Machine-learning estimates, not calculations

ML-predicted DFT-HSE06 run on 4H-SiC, C_{i}-In_{C} associate (remark: shallow levels aren't counted) finished: (0/-) CTL above the VBM = 2.26 eV
ML-predicted DFT-HSE06 run on monoclinic HfO2 in P21/c, N_{i}-Vac_{O} associate (remark: shallow levels aren't counted) finished: (-/3-) CTL above the VBM = 5.23 eV